| Compound | Functional | Interface dipole potential step ΔV [eV] |
|---|---|---|
| P63/mmc Ti3Al(0001) on I41/a BaWO4(101) | ML-r2SCAN+rVV10 | 3.2 |
| film of orthorhombic Ag₂BaSnS₄ (010) on orthorhombic Mg₂SiO₄ (010), coincidence cell 2 | ML-r2SCAN+rVV10 | 0.6 |
| Fm-3m CaO(100) on P4/ncc Sr3SiO5(110) | ML-r2SCAN+rVV10 | 0.2 |
| film of chalcopyrite-type CuPN₂ (110) on tetragonal BaSrTi₂O₆ (100) [perovskite (110)] | ML-r2SCAN+rVV10 | 1.5 |
| film of M'-type GdTaO₄ (001) on orthorhombic SrCO₃ (001) | ML-r2SCAN+rVV10 | 2.3 |
| film of hexagonal Ti (0001) on rhombohedral B₆P (0001), coincidence cell 2 | ML-r2SCAN+rVV10 | -0.1 |
| Pnnm PtGe2(101) on I-42d AgGaS2(101) | ML-r2SCAN+rVV10 | -0.4 |
| film of tetragonal CuAl₂ (110) on hexagonal SrIn₂P₂ (0001) | ML-r2SCAN+rVV10 | 0.1 |
| film of orthorhombic SrCO₃ (101) on cubic antiperovskite K₃OI (110) | ML-r2SCAN+rVV10 | 0.9 |
| Fm-3m VN(100) on F-43m CdSe(110), fit 3 | ML-r2SCAN+rVV10 | -0.9 |
| P63/mmc V2AlC(0001) on R3c LiNbO3(11-20) | ML-r2SCAN+rVV10 | 0.5 |
| film of α-Co₂Si (001) on HfO₂ (110) [P4₂/mnm] | ML-r2SCAN+rVV10 | 0.2 |
| Cmcm CaTi2O4(001) on P-3m1 CaZn2P2(0001) | ML-r2SCAN+rVV10 | -1.2 |
| film of face-centered cubic Pd (110) on orthorhombic perovskite YScO₃ (001) | ML-r2SCAN+rVV10 | 0.6 |
| Fm-3m Ir(100) on F-43m InP(110) | ML-r2SCAN+rVV10 | 1.2 |
| film of CrB-type TaB (010) on orthorhombic Gd₃NbO₇ (010) | ML-r2SCAN+rVV10 | 0.4 |